compound, space group, system, functional, remark, result
CeLaZn6, "P1, no. 1", (101) slab, ML-RPBE, -, oxygen adsorption energy calculated with the RPBE functional -1.92 eV
Ga in Cu at 400 K, -, -, ML-r2SCAN, -, Gibbs free energy of grain boundary segregation -0.23 eV
a-B50Si50 (density 2.421 g/cm³), -, -, ML-r2SCAN+rVV10, a learned potential made the glass, E-modulus 169 GPa
orthorhombic CaSnO3(100)/hexagonal BeO(10-10), -, -, ML-r2SCAN+rVV10, this method failed a lab check, W_sep 1.51 J m⁻²
C2CeClIr, "P-6m2, no. 187", -, ML-r2SCAN, -, predicted band gap 0.00 eV
amorphous Ge88Fe12 oxynitride with 81% N, -, -, ML-r2SCAN+rVV10, a learned potential made the glass, density 4.83 g/cc
Na in Rh at 750 K, -, -, ML-r2SCAN, -, Gibbs free energy of grain boundary segregation -0.73 eV
Ag2Cl14Cu3Sr, "C2/c, no. 15", "silver–strontium anti-site defect pair, charge: 0", ML-r2SCAN, -, close anti-site pair energy 0.93 eV
"interface of Zn0.9375Cd0.0625S0.1875Se0.8125 with Mg0.3125Zn0.6875S, strained to GaAs (110)", -, -, ML-HSE06+SOC, this method failed a lab check, barrier height for electrons going from Zn0.9375Cd0.0625S0.1875Se0.8125 to Zn0.6875Mg0.3125S 0.19 eV
Na4NiO6W, "P-1, no. 2", -, ML-r2SCAN+U, without LO-TO splitting, maximum zone-center phonon frequency (no LO-TO splitting) 775 cm-1
"a-SiO2–P2O5–TiO2 (68.6 mol% SiO2, 16.3 mol% P2O5, 15.1 mol% TiO2)", -, -, ML-r2SCAN+rVV10, a learned potential made the glass, density 2.45 g/cc
Fm-3m MgS(100) on Pmn21 Cu2MgSiSe4(010), -, -, ML-r2SCAN+rVV10 with HSE06 band edges, -, barrier height for holes going from MgS to Cu2MgSiSe4 -0.76 eV
monolayer MoS2 on NbS2, -, -, ML-r2SCAN+rVV10, -, work of adhesion W_adh for rigid separation 0.32 J m⁻²
ScSi3 gate on a-HfSiO4, -, -, ML-r2SCAN, a learned potential made the glass; this method failed a lab check, effective work function 3.96 eV
PbTaO3F, P21/c, -, ML-r2SCAN, -, predicted band gap 3.91 eV
AuGaIn2O5, "R3m, no. 160", -, ML-HSE06, -, ε_inf 4.46